The numbers that follow are not calculations or measurements: all are machine-learned estimates of what the specified method would give. Some random noise has been added.

As for the Co_{i}–B_{i} center in rutile (TiO2), the binding energy (positive if they attract) (between neutral defects) with ML-estimated HSE06 comes out at -0.57 eV.
For a ruthenium–bismuth defect pair (Ru_i–Bi_O) in cuprite red copper oxide, the ML-estimated HSE06 complex binding energy for neutral pair from neutral constituents (positive = bound) is 2.2 eV.
When the nearest-neighbour configuration of one Ni atom adsorbed on the sheet and one O atom adsorbed on the sheet in 1L MoS₂ is treated with ML-estimated HSE06, the binding energy (energy released when two neutral defects form a neutral pair) is about 1.3 eV.
For a pair of adjacent defects in 1L WS₂ comprising the O adatom and Pd occupying one W site, the binding energy (neutral pair relative to its separate neutral parts, positive if bound) expected from ML-estimated HSE06 is 1.4 eV.
Method: ML-estimated HSE06; property: complex binding energy (neutral pair from neutral constituents, isolated defects minus complex); structure: a vacancy of Zn next to Y on Zn's site in zinc-blende ZnS (F-43m); value: 3.9 eV.
